We used a machine-learned model to estimate what the named method would give for every value below; these are not calculations or measurements. Some random noise has been added.

According to ML-r2SCAN, the interfacial dopant segregation energy for interstitial Nb in the interfacial region of Ni3Sn4/Si(001) (remark: an idealized interface) equals -1.9 eV.
When an interstitial Cl atom placed at the Ti5Ge3-on-Ge(001) interface (remark: an idealized interface) is treated with ML-r2SCAN, the dopant segregation energy (positive if the dopant prefers the semiconductor interior to every interface site) is -2.14 eV.
This section concerns the C_Si substitutional defect at an interface site in the Ti2Pd/Si(110) stack (remark: an idealized interface), whose segregation energy in ML-r2SCAN is -1.64 eV.
Within the ML-r2SCAN approximation, the minimum segregation energy (interface minus semiconductor interior, at the most favourable site) for Sn substituting for Ge at the interface of Ca (fcc) on Ge(001) (remark: an idealized interface) takes the value -0.15 eV.
Note on Y3Si5 (AlB2 type with ordered vacancies) on Ge(110) with substitutional Mg at the interface (remark: an idealized interface): segregation energy (energy change on moving the dopant from inside the semiconductor to its most stable interface site) with ML-r2SCAN is -1.71 eV.
When an interstitial Zn atom at the Si(001) face beneath a layer of VGe2 (CrSi2 type) (remark: an idealized interface) is treated with ML-r2SCAN, the interfacial segregation energy (energy at the preferred interface site, taking the semiconductor interior as zero) is -2.6 eV.
The ML-r2SCAN number for the segregation energy (best interface site versus semiconductor bulk, negative values favour pile-up) of the Sc interstitial at the interface that Si(110) forms with LaGa2 (remark: an idealized interface) is -1.90 eV.
ML-r2SCAN puts the bulk-to-interface transfer energy (dopant energy at the best interface site minus that in the semiconductor) for the Be-on-Ge substitution located at the Ge(110)/Li boundary (remark: an idealized interface) at -1.7 eV.
Method: ML-r2SCAN; property: segregation energy (best interface site versus semiconductor bulk, negative values favour pile-up); structure: S at a site normally held by Si sitting between the Y (hcp) film and the Si(111) surface (remark: an idealized interface); value: -5.45 eV.
If you need the best-site segregation energy for Bi at a site normally held by Ge at the interface that Ge(110) forms with Mo (remark: an idealized interface), ML-r2SCAN gives about -1.6 eV.
[ML-r2SCAN] The segregation energy per dopant atom for amorphous Nb0.9Ti0.1O2.45 on SiGe(001) with the Nb interstitial at the interface (remark: an idealized interface; a learned potential made the glass) is -2.4 eV.
For an extra B atom between lattice sites at the interface of Ge(001) with an overlayer of C49-TiSi2 (C49) (remark: an idealized interface), the ML-r2SCAN minimum segregation energy (interface minus semiconductor interior, at the most favourable site) is -3.2 eV.
System: the Ni3Ge (Cu3Au type)/Ge(111) interface with interstitial Zn (remark: an idealized interface); functional: ML-r2SCAN; interfacial segregation energy: -2.38 eV.
Going by ML-r2SCAN, the segregation energy per dopant atom for Na at an interstitial site at the Ge(001) face beneath a layer of GdSi2 (ThSi2 type) (remark: an idealized interface) should be about -1.6 eV.
For Sc at an interstitial site at the interface that Si(001) forms with Y (remark: an idealized interface), ML-r2SCAN gives the bulk-to-interface segregation energy as about -1.4 eV.
The ML-r2SCAN functional places the interfacial segregation energy (energy at the preferred interface site, taking the semiconductor interior as zero) for Bi at a site normally held by Si at the ZrMo2/Si(001) interface (remark: an idealized interface) at -2.1 eV.
